Output of a DFT surrogate (not simulated directly):

Calculations on Bi3 Ra24 Y1 Zr4 (space group Amm2) with ML-r²SCAN yield a states at Fermi level with spin-orbit coupling of 0.71 per eV per atom.
With ML-r²SCAN+rVV10, we obtain for S44Ga38Y18 glass (remark: a learned potential made the glass) a mean coordination of 5.0.
With ML-r²SCAN, we obtain for Ag1 Al4 Ni1 Pd2 (space group R-3m) a magnetisation of 0.040 T.
With ML-r²SCAN, we obtain for Ti3ZnIr2 (space group P-3m1) a bulk over shear modulus of 3.47.
Calculations on N1 O1 Ru1 Sb1 Y6 (space group P21/m) with ML-r²SCAN yield an interband ε2 (0.5 eV) of 37.4.
Calculations on Br1 Ca1 H2 Tl1 (space group P4/mbm) with ML-r²SCAN + SOC yield a conduction spin splitting of 0.0 meV.
With ML-r²SCAN, we obtain for BaGe2O5 (space group C2/c) an electronic polarisability of 11.8 Å³ per formula unit.
Calculations on Li3InGeO5 (space group Pna21) with ML-r²SCAN yield a mean longitudinal polar phonon of 72.8 meV.
Calculations on Bi2 C6 Ti9 (space group P-31m) with ML-r²SCAN yield a density of 6.44 g/cm³.
Calculations on I4 Mn1 Pt5 (space group P4/mmm) with ML-r²SCAN yield a daylight through a 10 nm film of 32.5 %.
Calculations on HfZr2NiRh2Bi3 (space group Amm2) with ML-r²SCAN yield a rms Fermi velocity of 3.18 ×10⁵ m/s.
With ML-HSE06, we obtain for Cl6 Hg1 Ti1 (space group R-3) a predicted least direct gap of 3.10 eV.